ordered Mg0.5Zn0.5As (P2_1/c, #14); ML-r2SCAN and r2SCAN+rVV10; static dielectric constant: 18.9
C18H10NiS5 (P-1, #2); ML-r2SCAN+rVV10; predicted band gap: 0.19 eV
amorphous C0.72N0.15Si0.13 (density 3.260 g/cm³); ML-r2SCAN+rVV10 (remark: a learned potential made the glass); formation energy: 0.34 eV/atom
LaCo2Ru (R-3m), (0001) surface; ML-r2SCAN meta-GGA; surface energy: 1.26 J/m2
HgCdTe (Hg content 68.75%)/MgSeTe (Te content 68.75%) heterostructure grown on CdTe(001); ML-HSE06 + spin-orbit coupling (remark: this method failed a lab check); hole barrier from the first layer into the second: 0.96 eV
orthorhombic KCuO2 (110)/hexagonal GaN (10-10); ML-r2SCAN+rVV10 with HSE06 band edges; valence offset (film less substrate): -1.40 eV
amorphous Hf36Al36Zr16Ta12 oxide; ML-r2SCAN meta-GGA (remark: a learned potential made the glass); static dielectric constant: 16.2
ordered Sr0.5Ca0.5BeNbN3 (Pmmn, #59); ML-r2SCAN meta-GGA; formation energy: -1.29 eV/atom
NaInS2 (Pna2_1, #33), H in an interstitial position (H_i), optimal growth conditions for forming the defect; ML-r2SCAN with HSE06 band edges (remark: further charges may be stable); formation energy with Fermi level in mid gap: 1.09 eV
BiB7O12 (P1, #1), (11-1) face; ML-r2SCAN+U; surface energy: 0.60 J/m2
Pd (001) bonded to layered boron nitride-type BN (0001); ML-r2SCAN+rVV10 with HSE06 band edges; electron barrier: 3.24 eV
trigonal CaMg2As2 (10-11) on top of tetragonal TaP (103); ML-r2SCAN+rVV10 (remark: this method failed a lab check); work of separation: 0.98 J/m²
amorphous Ge15S17Sb14Te54; ML-r2SCAN meta-GGA (remark: a learned potential made the glass); static dielectric constant: 26.7
Sc3C2As (Immm, #71), (010) face; ML-RPBE; adsorption energy of CO by RPBE: -1.62 eV
Ga2In (P-6m2, #187), (10-10) face; ML-r2SCAN meta-GGA; work function: 4.08 eV
amorphous SiBCaOxNy (Si:B:Ca = 61:23:16, O:N = 87:13); ML-r2SCAN+rVV10 (remark: a learned potential made the glass); Young's modulus: 69 GPa